Predictions of a model fitted to DFT (not calculations).

- a-Al2O3-SiO2-La2O3-TiO2 (molar ratio 50.4:34.1:12.2:3.3): an ML model of a learned potential density ρ 3.4 g cm⁻³